Estimated by a model fitted to DFT

crystal, space group, system, functional, migration enthalpy [eV]
HfO2, Pca21, "-5 state of Hf-site Y with an adjacent Hf vacancy, polar orthorhombic", estimated HSE06, 2.91